Properties predicted by machine learning for materials that may not exist (not first-principles results):

Crystal  Symmetry  Theory  Remark  Result
HfB2 deposited on GaN(000-1)  -  ML-r2SCAN with HSE06 band edges  this method failed a lab check  n-type SBH 0.44 eV
TiNb3H8  P6/mmm  ML-r2SCAN, quasi-harmonic to first order  -  r²SCAN orientation-averaged coefficient of linear thermal expansion at 300 K 8.6 ppm/°C